Machine-learning estimates, not calculations

{"compound": "film of monoclinic tantalum trisulfide (101̄) on orthorhombic ScAlN₂(110) [wurtzite (10-10)]", "method": "surrogate r2SCAN+rVV10", "remark": "this method failed a lab check: work of separation", "work of separation W_sep [J/m²]": 0.9}
{"compound": "film of orthorhombic platinum silicide (100) on cubic HoMg(100)", "method": "surrogate r2SCAN+rVV10", "work of separation W_sep [J/m²]": 3.8}
{"compound": "lithium gallate (010)/barium(110) interface", "method": "surrogate r2SCAN+rVV10", "remark": "this method failed a lab check: a work of adhesion's change between two substrates", "work of separation W_sep [J/m²]": 1.7}
{"compound": "I4/mmm In(101) on Pm-3m Cu3Au(111)", "method": "surrogate r2SCAN+rVV10", "work of separation W_sep [J/m²]": 2}
{"compound": "film of cubic chromium(110) on orthorhombic platinum digermanide (110)", "method": "surrogate r2SCAN+rVV10", "work of separation W_sep [J/m²]": 2.9}
{"compound": "film of tetragonal InGaP₂(001) [zincblende (100)] on cubic lithium bromide (110)", "method": "surrogate r2SCAN+rVV10", "work of separation W_sep [J/m²]": 0.4}
{"compound": "film of orthorhombic CaAg(010) on tetragonal molybdenum disilicide (110)", "method": "surrogate r2SCAN+rVV10", "work of separation W_sep [J/m²]": 2}
{"compound": "film of monoclinic Pd₇Se₂(001) on orthorhombic Ru₄Si₃(001)", "method": "surrogate r2SCAN+rVV10", "work of separation W_sep [J/m²]": 3}
{"compound": "film of cubic cobalt disilicide (111) on cubic cobalt(111)", "method": "surrogate r2SCAN+rVV10", "work of separation W_sep [J/m²]": 4}
{"compound": "P-3m1 Ta2C(10-10) on I4/mmm Ba2ZrS4(001)", "method": "surrogate r2SCAN+rVV10", "remark": "this method failed a lab check: work of separation", "work of separation W_sep [J/m²]": 2.2}
{"compound": "film of cubic nickel(111) on hexagonal cobalt(101̄1)", "method": "surrogate r2SCAN+rVV10", "work of separation W_sep [J/m²]": 4.3}
{"compound": "film of hexagonal potassium antimonide (0001) on hexagonal indium nitride (0001)A", "method": "surrogate r2SCAN+rVV10", "work of separation W_sep [J/m²]": 1}
{"compound": "film of monoclinic tantalum pentoxide (110) on cubic gallium nitride (110)", "method": "surrogate r2SCAN+rVV10", "work of separation W_sep [J/m²]": 1.4}
{"compound": "film of cubic gold(111) on cubic chromium(111)", "method": "surrogate r2SCAN+rVV10", "work of separation W_sep [J/m²]": 3.4}
{"compound": "film of tetragonal TiAlN₂(001) [rock salt (100)] on cubic YPt₃(100)", "method": "surrogate r2SCAN+rVV10", "work of separation W_sep [J/m²]": 3.9}
{"compound": "film of tetragonal dizirconium silicide (001) on hexagonal titanium diboride (101̄2)", "method": "surrogate r2SCAN+rVV10", "work of separation W_sep [J/m²]": 4.4}